| Formula | Space group | System | Method | Remark | Result |
|---|---|---|---|---|---|
| hexagonal LiO(101̄0)/cubic BaO(100) interface | - | - | ML-r²SCAN+rVV10 with HSE06 band edges | - | VBO (film relative to the substrate) -0.87 eV |
| Pm-3m HfIr3(111) on P2/c GdTaO4(001) | - | - | ML-r²SCAN+rVV10 | this method failed a lab check | work of separation W_sep 1.98 J/m² |
| V2Zn2Ag2W6O25F2 | P21 | at 300 K | ML-r2SCAN | - | monoisotopic lattice thermal conductivity 1.00 W m⁻¹ K⁻¹ |
| monoclinic Li₄C₄Sb | P2₁/m | interstitial C (Cᵢ) diffusion, path: the easiest | ML-r²SCAN on a learned potential's paths | - | migration energy 0.71 eV |